Estimated by a model fitted to DFT

{"compound": "Fddd Sc2S3(001) on R-3m KLuS2(10-11)", "method": "ML-r²SCAN+rVV10", "W_sep [J/m²]": 0.5}
{"compound": "cubic Nb (110)/rhombohedral RbLaS2 (10-14)", "method": "ML-r²SCAN+rVV10", "remark": "this method failed a lab check: work of separation", "W_sep [J/m²]": 1.2}
{"compound": "cubic Au (111)/cubic ScPt3 (111)", "method": "ML-r²SCAN+rVV10", "W_sep [J/m²]": 3}
{"compound": "tetragonal NbPd3 (112)/hexagonal LaZn5 (0001)", "method": "ML-r²SCAN+rVV10", "W_sep [J/m²]": 3.5}
{"compound": "NiAl (110) coating on Sb2O3 (100) (valentinite type)", "method": "ML-r²SCAN+rVV10", "remark": "this method failed a lab check: a work of adhesion's change between two substrates", "W_sep [J/m²]": 0.4}
{"compound": "orthorhombic Sr3Sn2O7 (100)/orthorhombic SiSe2 (010)", "method": "ML-r²SCAN+rVV10", "W_sep [J/m²]": 0.3}
{"compound": "orthorhombic HfSi (110)/cubic TaRuSb (110)", "method": "ML-r²SCAN+rVV10", "remark": "this method failed a lab check: work of separation", "W_sep [J/m²]": 2.8}
{"compound": "hexagonal Ti3Al (10-10)/hexagonal MgTe (10-10)", "method": "ML-r²SCAN+rVV10", "remark": "this method failed a lab check: work of separation", "W_sep [J/m²]": 1.5}
{"compound": "tetragonal CuMnAs (001)/orthorhombic TiB (001)", "method": "ML-r²SCAN+rVV10", "W_sep [J/m²]": 3.8}
{"compound": "cubic BaZrO3 (110)/cubic BaSnO3 (110)", "method": "ML-r²SCAN+rVV10", "W_sep [J/m²]": 3.3}
{"compound": "orthorhombic LaGaO3 (110)/rhombohedral Cr2O3 (01-12)", "method": "ML-r²SCAN+rVV10", "W_sep [J/m²]": 1.9}
{"compound": "Cmcm YSi(111) on R-3m Ba3P2O8(01-15)", "method": "ML-r²SCAN+rVV10", "remark": "this method failed a lab check: work of separation", "W_sep [J/m²]": 1.2}